## Ca3LaCo4Si13 (P-4m2)
ML-DFT-r2SCAN results
longitudinal sound speed: 6.84 km/s

## Ca3Pd4Si7 (C2/m)
ML-DFT-r2SCAN results
longitudinal sound speed: 5.90 km/s

## Hf3AlB4 (Pmmm)
ML-DFT-r2SCAN results
longitudinal sound speed: 6.26 km/s

## Sr2MgTeO6 (P21/c)
ML-DFT-r2SCAN results
longitudinal sound speed: 6.45 km/s

## Y3Ir2Cu (Pnma)
ML-DFT-r2SCAN results
longitudinal sound speed: 3.87 km/s

## SiCoAl2 (P4/mmm)
ML-DFT-r2SCAN results
longitudinal sound speed: 7.48 km/s

## ScZr6NbN8 (Fm-3m)
ML-DFT-r2SCAN results
longitudinal sound speed: 8.32 km/s

## K2PbIn2O6 (Cmcm)
ML-DFT-r2SCAN results
longitudinal sound speed: 4.75 km/s

## CsNa2Zn6(BO3)5 (C2)
ML-DFT-r2SCAN results
longitudinal sound speed: 5.23 km/s

## HgInAlO4 (Imma)
ML-DFT-r2SCAN results
longitudinal sound speed: 5.44 km/s

## Ba5GaIn5 (P-6m2)
ML-DFT-r2SCAN results
longitudinal sound speed: 2.80 km/s

## SrMn2V2O8 (R-3)
ML-r2SCAN+U results
longitudinal sound speed: 5.59 km/s

## SrNi10P4 (C2/m)
ML-DFT-r2SCAN results
longitudinal sound speed: 6.09 km/s

## SrMg7Zn4O12 (P3m1)
ML-DFT-r2SCAN results
longitudinal sound speed: 7.41 km/s

## LaSc2Co9 (R-3m)
ML-DFT-r2SCAN results
longitudinal sound speed: 4.78 km/s

## CaCdGe (P-62m)
ML-DFT-r2SCAN results
longitudinal sound speed: 4.58 km/s

## DyZnEu (P6_3/mmc)
ML-DFT-r2SCAN results
longitudinal sound speed: 3.00 km/s

## YSc3Ag4 (P4/mmm)
ML-DFT-r2SCAN results
longitudinal sound speed: 4.39 km/s

## AmN (Pmmn)
ML-DFT-r2SCAN results
longitudinal sound speed: 3.89 km/s

## Sr6PtRu (Cmcm)
ML-DFT-r2SCAN results
longitudinal sound speed: 2.86 km/s

## La4PtGa12 (Im-3m)
ML-DFT-r2SCAN results
longitudinal sound speed: 4.44 km/s

## Ni7GaP2 (Fmm2)
ML-DFT-r2SCAN results
longitudinal sound speed: 6.11 km/s

## Y4NbAlC3 (P6/mmm)
ML-DFT-r2SCAN results
longitudinal sound speed: 6.09 km/s

## Au2As3 (R-3c)
ML-DFT-r2SCAN results
longitudinal sound speed: 3.45 km/s